{"compound": "amorphous Sb18Al23Se59", "method": "ML-r²SCAN+rVV10", "remark": "a learned potential made the glass", "density [g/cm³]": 4.45}
{"compound": "La3Ga2TiO9", "space_group": "Pm, monoclinic", "method": "ML-HSE06", "predicted band gap [eV]": 2.27}
{"compound": "amorphous germanium-antimony-tellurium (32 at.% Ge, 41 at.% Sb and 27 at.% Te)", "method": "ML-r²SCAN with HSE06's shift", "remark": "a learned potential made the glass; this method failed a lab check", "predicted Tauc gap [eV]": 0.27}
{"compound": "crystalline FeHfN2 on amorphous Al2O3", "method": "ML-r2SCAN", "remark": "a learned potential made the glass; this method failed a lab check", "effective work function [eV]": 3.70}
{"compound": "SrV2NiO6", "space_group": "R-3m, rhombohedral", "method": "ML-r²SCAN, quasi-harmonic to first order", "mean linear thermal expansion at 300 K by r2SCAN [10⁻⁶/K]": 10.3}
{"compound": "Hf4ZrC5 (310) surface", "space_group": "I4/m, tetragonal", "method": "ML-r²SCAN+rVV10", "work function [eV]": 4.22}
{"compound": "GaAsO4·H2O", "space_group": "C2/c, monoclinic", "method": "ML-r2SCAN", "mean lattice thermal conductivity with one isotope of each element at 300 K by the Boltzmann equation in r2SCAN [W/(m K)]": 4.9}
{"compound": "Ba3AgGa", "space_group": "C2/m, monoclinic", "method": "ML-r2SCAN", "plasma frequency [eV]": 1.70}